HfZrGa(111) slab (Fmmm) by ML-r²SCAN => surface energy per unit area 1.95 J/m²
2L-Na2Hf(OH)6 by ML-r2SCAN+rVV10 (remark: this method failed a lab check) => ideal work of separation 0.456 J/m²